ML-r2SCAN gives lithium in ruthenium at 400 K a Gibbs free energy of grain boundary segregation of -0.53 eV.